Rough figures, taken from calculations and perturbed at random.

For the conduction band offset (WTe2 relative to WTeS) for 1L-WTe2/1L-WTeS, the approximate r2SCAN+rVV10 with HSE06 band edges value is about 0.78 eV.
For 1L-SrFI/1L-Bi2Te3, we find the approximate r2SCAN+rVV10 with HSE06 band edges conduction band offset (SrFI relative to Bi2Te3) to be about 3.17 eV.
With exchange and correlation described by approximate r2SCAN+rVV10 with HSE06 band edges, the conduction band offset (HfSe3 relative to ZrS2) for 1L-HfSe3/1L-ZrS2 is about 0.6 eV.
The conduction band offset (Mo0.25W0.75S2 relative to MoTeS) for Mo0.25W0.75S2 on MoTeS, according to approximate r2SCAN+rVV10 with HSE06 band edges, is 0.5 eV.
What does approximate r2SCAN+rVV10 with HSE06 band edges give for the conduction band offset (BiClTe relative to GaS) of BiClTe on GaS? about -0.93 eV.
For Sb2Te2Se on SiH, approximate r2SCAN+rVV10 with HSE06 band edges gives the conduction band offset (Sb2Te2Se relative to SiH) as about -1.87 eV.
